Surrogate-model predictions

## ThRh$_3$(110) (Pm$\bar{3}$m)/CuAu(001) (P4/mmm)
ML-predicted r²SCAN+rVV10 results
work of separation W$_{sep}$: 4.2 J/m^2

## TmTl(110) (Pm$\bar{3}$m)/C(0001) (P6$_3$/mmc)
ML-predicted r²SCAN+rVV10 results
work of separation W$_{sep}$: 0.9 J/m^2

## Mo$_2$N(100) (I4$_1$/amd)/CsPbBr$_3$(010) (Pnma)
ML-predicted r²SCAN+rVV10 results
remark: this method failed a lab check: work of separation
work of separation W$_{sep}$: 0.9 J/m^2

## Pm-3m TiIr3(100) on R-3m RbHoS2(11-20)
ML-predicted r²SCAN+rVV10 results
remark: this method failed a lab check: work of separation
work of separation W$_{sep}$: 1.8 J/m^2